Surrogate-model predictions

With ML-r2SCAN+rVV10, we obtain for the Nb3Si (100)/CdP2 (010) interface (remark: this method failed a lab check: work of separation) a work of separation W_sep of 2.8 J m-2.

Calculations on the Nb5Si3 (110)/FePt (100) interface with ML-r2SCAN+rVV10 yield a work of separation W_sep of 4.26 J m-2.

Calculations on the HfB2 (0001)/LaInO3 (100) interface with ML-r2SCAN+rVV10 (remark: this method failed a lab check: work of separation) yield a work of separation W_sep of 3.78 J m-2.

Calculations on the La2BiO2 (103)/TiAl3 (001) interface with ML-r2SCAN+rVV10 yield a work of separation W_sep of 1.84 J m-2.

Calculations on I41md NbP(101) on Fm-3m Co(111) with ML-r2SCAN+rVV10 yield a work of separation W_sep of 3.77 J m-2.

With ML-r2SCAN+rVV10, we obtain for P63/mmc Lu(10-10) on I4/mmm Sr2TiO4(001) (remark: this method failed a lab check: work of separation) a work of separation W_sep of 1.57 J m-2.

Calculations on the TiAl3 (112)/B13C2 (0001) interface with ML-r2SCAN+rVV10 yield a work of separation W_sep of 3.79 J m-2.

With ML-r2SCAN+rVV10, we obtain for Pt3Sn (111) in contact with NbB (111) (CrB type) (remark: this method has passed no lab check, and failed one on pairs that react) a work of separation W_sep of 3.91 J m-2.